Surrogate-model predictions

formula; space group; case; method; result
rutile TiO2; -; F_O–Cl_O complex; ML-predicted DFT-HSE06; binding energy (positive if they attract) (Cl_O(+1) + F_O(0) → Cl_O–F_O(+1)) 0.01 eV
zinc-blende GaP; F-43m; Zn on Ga's site next to interstitial Co; ML-DFT-HSE06; binding energy (positive if they attract) (between neutral defects) 2.44 eV